Estimates for ideal, clean interfaces

ZrW2 (110) [Fd-3m] on top of Ta6S (10-1) [C2/c] | ML-r2SCAN+rVV10 | W_sep: 5.54 J/m²
titanium carbide (100) [Fm-3m] on top of lanthanum tantalate (100) [P21/c] | ML-r2SCAN+rVV10 (remark: this method failed a lab check: work of separation) | W_sep: 0.79 J/m²
Fm-3m HoTe(100) on R-3c Ti2O3(0001) | ML-r2SCAN+rVV10 | W_sep: 1.6 J/m²
P21/m NbSe3(001) on P63/mmc PdTe(10-11) | ML-r2SCAN+rVV10 | W_sep: 0.62 J/m²
R-3m HgIn(01-12) on Fm-3m YH2(111) | ML-r2SCAN+rVV10 | W_sep: 1.28 J/m²
Pt2B (0001) [P63/mmc] on top of BaMoO3 (100) [Pm-3m] | ML-r2SCAN+rVV10 | W_sep: 1.9 J/m²
PtSb (10-10) [P63/mmc] on top of zinc aluminate (110) [Fd-3m] | ML-r2SCAN+rVV10 (remark: this method failed a lab check: work of separation) | W_sep: 1.08 J/m²
dinickel silicide (001) [Pnma] on top of magnesium hydride (100) [P42/mnm] | ML-r2SCAN+rVV10 (remark: this method failed a lab check: work of separation) | W_sep: 1.96 J/m²
ZrMo2 (111) [Fd-3m] on top of niobium (111) [Im-3m] | ML-r2SCAN+rVV10 | W_sep: 5.11 J/m²
I4/mmm In(110) on Fm-3m Ag(111) | ML-r2SCAN+rVV10 | W_sep: 1.55 J/m²
film of strontium (001) on PdCoO2 (01−12) | ML-r2SCAN+rVV10 (remark: this method has passed no lab check, and failed one on pairs that react) | W_sep: 2.1 J/m²
Im-3m W(100) on Fm-3m ScSe(100) | ML-r2SCAN+rVV10 | W_sep: 2.26 J/m²